Compound & Space group & Case & Method & Surface energy [J/m²] \\
\hline
V4S9I2Br2 & P4/nmm & (111) surface plane & ML-DFT (r2SCAN) & 0.10 \\